All results below come from a machine-learned surrogate that estimates what the named method would give; none is a calculation or measurement. Some random noise has been added.

Density functional theory with ML-HSE06 puts the binding energy (neutral pair relative to its separate neutral parts, positive if bound) for the nearest-neighbour pair of an extra Al atom between lattice sites and Ca on the Ti sublattice in anatase TiO2 at 4.74 eV.
Note on Si containing interstitial Na attached to the vacancy-dopant cluster SbV (remark: all defects neutral): interstitial-to-cluster binding energy with ML-HSE06 is 1.85 eV.
Note on Ni on a host lattice site adjacent to Ca at a site normally held by Ge in germanium: binding energy (energy released when two neutral defects form a neutral pair) with ML-HSE06 is 1.8 eV.
For the Mo-on-In substitution and Al at an interstitial site side by side in bixbyite In2O3, ML-HSE06 gives the neutral-pair binding energy (positive when the pair is more stable than its separate neutral parts) as -1.78 eV.
Within the ML-HSE06 approximation, the pair binding energy for a vacant lattice site next to a substitutional Sc atom in silicon (remark: all defects neutral) takes the value 3.0 eV.
The table lists the ML-r2SCAN+rVV10 separation energy per unit area (after relaxation, impurity kept on the side that minimizes the energy) for a layer of Co(0001) on a substrate of Pt-ended delafossite-type PtCoO2(0001) with 6.3 atoms/nm² of C sandwiched between them (remark: this method has passed no lab check, and failed one on pairs that react) as 5.46 J/m2.
The entry for one vanadium atom in an interstitial position where Nb3Ge (A15) meets Si(001) (remark: an idealized interface) records the ML-r2SCAN bulk-to-interface segregation energy as -2.22 eV.
The predicted pair binding energy (neutral charge states, negative if unbound) for substitutional Mo on the Ti site with an empty Ti lattice site as its nearest neighbour in anatase TiO2, using ML-HSE06, is 2.7 eV.
The ML-r2SCAN data give the interface segregation energy for one Be atom in place of a host Si atom in the interfacial region of Nb/Si(001) (remark: an idealized interface) as -2.2 eV.
We report the ML-HSE06 pair dissociation energy (energy needed to split the neutral pair into isolated neutral defects) for the nearest-neighbour configuration of W at a site normally held by Al and the Fe interstitial in AlN as about 0.1 eV.
In the case of a vacancy left by a missing In atom and the F interstitial on neighbouring sites in zinc-blende InP, the neutral binding energy (referenced to the two isolated neutral defects, positive if pairing is favoured) from ML-HSE06 is 1.6 eV.
Q: What is the ML-HSE06 interstitial binding energy (relative to the existing neutral cluster and a distant neutral interstitial, positive if bound) for the defect in silicon made by adding the Ti interstitial to the dopant-decorated vacancy C3V? A: 4.7 eV.
If ML-r2SCAN is used for B on a host lattice site located at the Si(001)/Sr (fcc) boundary (remark: an idealized interface), the resulting dopant segregation energy (best interface site relative to the semiconductor interior, negative if the interface is preferred) is -0.6 eV.
The work of separation after relaxation that ML-r2SCAN+rVV10 assigns to Al-ended Ti2AlC(0001) (211 MAX structure) covered first with an amount of C equivalent to 1 ML and then with Ca(111) (remark: this method has passed no lab check, and failed one on pairs that react) is 1.58 J/m².
The short answer is that the ML-r2SCAN relaxed work of separation (cost per unit area of detaching the film, with the impurity on the more favourable face) for the Sr(001)/Zr-ended ZrB2(0001) (aluminium diboride structure) interface with Mn at 7.7 atoms per nm² (remark: not checked against measurements) is about 2.1 J/m2.
For reference, the ML-HSE06 neutral-pair binding energy for the nearest-neighbour configuration of the Ag interstitial and one Te atom in place of a host O atom in Y2O3 is 0.12 eV.
